Machine-learning estimates, not calculations

estimated HSE06 hybrid DFT gives interstitial vanadium diffusion in InGaZnO4 (P2/m) (ordered crystalline, doubly positive) a migration barrier of 1.12 eV.
surrogate r2SCAN meta-GGA gives Cd_i diffusion in ZrSiO4 (I4_1/amd) (zircon-type, doubly positive) a migration barrier of 0.14 eV.
surrogate HSE06 hybrid DFT gives an arsenic atom occupying an oxygen lattice site neighboring a lanthanum atom occupying a hafnium lattice site in m-HfO2 an association energy (energy cost of separating the pair) for (As_O–La_Hf)′′ formed from As_O′ + La_Hf′ of -0.03 eV.
ML-estimated r2SCAN meta-GGA gives vacancy-mediated chromium diffusion on the carbon sublattice in SiC (F-43m) (3C, doubly negative) a migration barrier of 4.4 eV.
ML-estimated HSE06 hybrid DFT gives a germanium atom occupying a boron lattice site neighboring a hafnium atom occupying a boron lattice site in h-BN (remark: shallow levels aren't counted) a charge-state transition level (2+/+) referenced to the VBM of 2.21 eV.
ML-estimated HSE06 hybrid DFT predicts that the beryllium interstitial neighboring the chromium interstitial in baddeleyite (ZrO2) (remark: shallow levels aren't counted) has a charge-state transition level (5+/4+) referenced to the VBM of 1.5 eV.
ML-estimated HSE06 hybrid DFT predicts that a fluorine atom occupying an oxygen lattice site neighboring a potassium atom occupying an aluminum lattice site in α-Al2O3 (R-3c) (remark: shallow levels aren't counted) has a charge-state transition level (+/0) referenced to the VBM of 1.3 eV.
ML-HSE06 hybrid DFT gives a nitrogen vacancy neighboring a nitrogen vacancy in wurtzite AlN (remark: shallow levels aren't counted) a charge-state transition level (2+/+) under the CBM of 2.24 eV.
ML-estimated r2SCAN meta-GGA gives Mn_i diffusion in GaAs (F-43m) (zinc-blende, triply positive) a migration barrier of 0.88 eV.
estimated HSE06 hybrid DFT gives the fluorine interstitial neighboring the sodium interstitial in quartz (SiO2) (P3_221) (remark: shallow levels aren't counted) a charge-state transition level (+/0) under the CBM of 6.89 eV.
ML-HSE06 hybrid DFT predicts that an yttrium atom occupying a gallium lattice site neighboring the chlorine interstitial in wurtzite GaN has an association energy (energy cost of separating the pair) for (Y_Ga–Cl_i)^• formed from Y_Ga^× + Cl_i^• of 0.37 eV.
ML-r2SCAN meta-GGA predicts that Ta_i diffusion in Cu2O (Pn-3m) (cuprite, triply positive) has a migration barrier of 0.98 eV.
ML-estimated HSE06 hybrid DFT predicts that Nb on Y's site next to Zr on Y's site in cubic Y2O3 (Ia-3) (remark: shallow levels aren't counted) has a charge-state transition level (2+/+) referenced to the VBM of 3.88 eV.
ML-estimated HSE06 hybrid DFT gives substitutional arsenic neighboring the carbon interstitial in Ge-I an association energy (energy cost of separating the pair) for (As_Ge–C_i)′ formed from As_Ge^• + C_i′ + e⁻ of 0.76 eV.
estimated r2SCAN meta-GGA gives Pt migration by the interstitial mechanism in MgO (Fm-3m) (rock-salt, charge +2) a migration barrier of 1.24 eV.
ML-estimated HSE06 hybrid DFT gives substitutional bismuth neighboring the hydrogen interstitial in cubic diamond (C) (remark: shallow levels aren't counted) a charge-state transition level (+/0) referenced to the VBM of 1.75 eV.